Rough figures, taken from calculations and perturbed at random.

We consider the (Ca_Zr–Al_Zr) defect complex in monoclinic zirconium dioxide (remark: the host may rearrange around Al_Zr–Ca_Zr(0); the host may rearrange around Ca_Zr(0)), for which the approximate HSE06 hybrid DFT complex binding energy (> 0 is attractive) for neutral defects is 1.0 eV.
The approximate HSE06 hybrid DFT number for the complex binding energy (> 0 is attractive) for neutral defects of the (Si_Hf–P_Si) defect complex in hafnium silicate (I41/amd) is 2.8 eV.
For the complex binding energy (> 0 is attractive) for neutral defects of the (Na_Zn–Al_Zn) defect complex in zinc oxide (remark: a level of Na_Zn may be missing), approximate HSE06 hybrid DFT yields 3.43 eV.
Note on Li on Ga's site next to P on N's site in wurtzite GaN (P63mc) (remark: Li_Ga–P_N can rearrange into a lower defect): complex binding energy (> 0 is attractive) for neutral defects with approximate HSE06 hybrid DFT is about 1.66 eV.
Here the complex binding energy (> 0 is attractive) for neutral defects for the (Y_Al–Y_Al) defect complex in α-aluminum oxide (R-3c) is given by approximate HSE06 hybrid DFT as 0.21 eV.
For reference, the approximate HSE06 hybrid DFT complex binding energy (> 0 is attractive) for neutral defects for the (V_W–Re_W) defect complex in tungstenite (tungsten disulfide) (P63/mmc) (remark: the donor level of Re_W is probably too deep) is about 1.3 eV.
Within the approximate HSE06 hybrid DFT approximation, the complex binding energy (> 0 is attractive) for neutral defects for Ga on Al's site next to Ga on Al's site in wurtzite AlN (P63mc) takes the value -0.2 eV.
The approximate HSE06 hybrid DFT data give the complex binding energy (> 0 is attractive) for neutral defects for the (Li_i–Sn_Si) defect complex in quartz (silica) (P3221) as 2.5 eV.
[approximate HSE06 hybrid DFT] The complex binding energy (> 0 is attractive) for neutral defects for the (H_i–P_Si) defect complex in zircon (ZrSiO4) is about 2.96 eV.
With exchange and correlation described by approximate HSE06 hybrid DFT, the complex binding energy (> 0 is attractive) for neutral defects for Ga on Si's site next to S on C's site in 4H-SiC (P63mc) is about 3.64 eV.
